Ag<sub>4</sub>Ba<sub>3</sub>As<sub>4</sub> (Immm)
functional: ML-DFT-r2SCAN
remark: without LO-TO splitting
highest optical phonon frequency at Γ: 198 cm^-1